Predictions of a model fitted to DFT for possibly hypothetical materials

Formula  Symmetry  Method  Speed of sound (longitudinal) [km s⁻¹]
La3PN5  I4/mcm  ML-r²SCAN  5.76
tetragonal GaBe<sub>2</sub>AgTe<sub>4</sub>  I-42m, no. 121  ML-r2SCAN+rVV10  4.02
LaIrGeSi  Cmcm  ML-r²SCAN  4.61
BaY2Cu8S8  Pna21  ML-r²SCAN  4.82
hexagonal RuY<sub>3</sub>Sb<sub>4</sub>  P6<sub>3</sub>/mmc, no. 194  ML-r2SCAN+rVV10  4.24
monoclinic AlLiGe<sub>4</sub>O<sub>10</sub>  P2/c, no. 13  ML-r²SCAN  7.57
rhombohedral RbBe<sub>2</sub>CO<sub>3</sub>F<sub>2</sub>  R32, no. 155  ML-r²SCAN  5.52
monoclinic Pu<sub>2</sub>PaTl<sub>3</sub>S<sub>6</sub>  C2/m, no. 12  ML-r2SCAN+rVV10  3.04
monoclinic ZrY<sub>5</sub>N<sub>6</sub>  C2/m, no. 12  ML-r²SCAN  7.80
trigonal Pb<sub>3</sub>Mg<sub>3</sub>SeO<sub>14</sub>As<sub>2</sub>  P321, no. 150  ML-r²SCAN  4.25
hexagonal Hg<sub>3</sub>In<sub>4</sub>Cd<sub>3</sub>Th<sub>6</sub>  P6<sub>3</sub>/mmc, no. 194  ML-r²SCAN  3.44
monoclinic RhNiSr<sub>6</sub>  C2/m, no. 12  ML-r2SCAN+rVV10  3.04
monoclinic AuSbS<sub>2</sub>  P2<sub>1</sub>/c, no. 14  ML-r²SCAN  2.31
rhombohedral Rb<sub>6</sub>Fr<sub>3</sub>Sb<sub>3</sub>S<sub>4</sub>O<sub>8</sub>  R3m, no. 160  ML-r2SCAN+rVV10  2.87
monoclinic SrCs<sub>4</sub>O<sub>3</sub>  P2<sub>1</sub>/c, no. 14  ML-r2SCAN+rVV10  2.69
monoclinic CoTaTe<sub>4</sub>  P2/m, no. 10  ML-r2SCAN+rVV10  2.70
triclinic RhNi<sub>7</sub>Mg<sub>8</sub>Pr<sub>7</sub>Ce  P1, no. 1  ML-r²SCAN  3.96
TiVMn2  Pmc21  ML-r²SCAN  5.05
tetragonal Pd<sub>2</sub>ThSi<sub>2</sub>  P4/nmm, no. 129  ML-r²SCAN  5.03
monoclinic Au<sub>2</sub>Ni<sub>4</sub>Fe  C2/m, no. 12  ML-r²SCAN  4.50
triclinic hafnium sesquioxide  P1, no. 1  ML-r2SCAN+U  5.74
Sc2SnO4  Cmcm  ML-r²SCAN  6.56
MgVO3F  P-1  ML-r²SCAN  6.98
orthorhombic CrMg<sub>2</sub>BiO<sub>6</sub>  Cmcm, no. 63  ML-r²SCAN  5.10